Estimated by a model fitted to DFT

Fd-3m SrPd2(111) on R-3m Ba3P2O8(0001)
functional: ML-predicted r²SCAN+rVV10
remark: this method failed a lab check: work of separation
ideal work of separation: 1.25 J/m^2